Rough figures, taken from calculations and perturbed at random.

The table lists the approximate r2SCAN top of the highest hop in which the guest moves for vacancy-assisted diffusion of substitutional Sn on Si sites in 4H-SiC (P63mc, q = 0, unpaired electrons: 2) as 4.1 eV.
Approximate HSE06 | Cl on O's site next to Si on Al's site in alpha-Al2O3 (R-3c) | metastable transition level above valence band (+2/+1) | about 6.3 eV
With approximate r²SCAN+rVV10 with HSE06 band edges, the valence offset (film less substrate) for Pnma GeSe(001) grown on P4/nmm CaHI(001) is about 1.9 eV.
For Ga in place of Ge or Si at the interface of Si0.5Ge0.5 on Si(111) (1.95×10¹⁴ per cm²) (remark: the alloy is an ordered stand-in), the energy relative to the main interface site (in place of Ge, in the interior of Si0.5Ge0.5) expected from approximate r2SCAN is 0.03 eV.
The value we adopt for the approximate r2SCAN vacancy formation energy of vacancy-assisted diffusion of substitutional Pd on W sites in bcc W (Im-3m) is about 3.8 eV.
Method: approximate HSE06; property: transition level above valence band (+2/+1); structure: Ga on Hf's site next to a vacancy of O in HfZrO4 (Pc, an ordered alloy); value: about 0.06 eV.
The value we adopt for the approximate r2SCAN segregation energy (from the interior of Si0.75Ge0.25) of the F interstitial at the interface between the Si layer and the underlying Si0.75Ge0.25(001) (sheet concentration of 1.66×10¹⁴ atoms/cm²) (remark: the alloy is an ordered stand-in) is about -0.1 eV.
In this work, the segregation energy (from the interior of Ge) for Sb in place of Ge or Si at the interface of Ge on Si(110) (0.8×10¹⁴ per cm²) at the approximate r2SCAN level is -0.07 eV.
For the In0.25Ga0.75N/GaN(0001) heterojunction with an interfacial H interstitial (sheet concentration of 2.85×10¹⁴ atoms/cm²), the segregation energy (from the interior of In0.25Ga0.75N) at the approximate r2SCAN level of theory is about 0.03 eV.
Question: For H as an interstitial at the interface of In0.5Ga0.5As on InP(001) (1.43×10¹⁴ per cm²), what is the energy relative to the main interface site (as an interstitial, in the interior of InP) in approximate r2SCAN? Answer: 0.0 eV.
The approximate HSE06 prediction for the segregation energy (from the interior of GaAs) of the In0.5Ga0.5P/GaAs(001) heterojunction with an interfacial F interstitial (sheet concentration of 1.56×10¹⁴ atoms/cm²) is -0.19 eV.
